A fitted model's guesses for possibly hypothetical materials (not calculations).

Q: What does ML-HSE06 hybrid DFT give for MgZn3CuB2O8 in Pm, No. 6?
A: The predicted bandgap energy is 3.4 eV.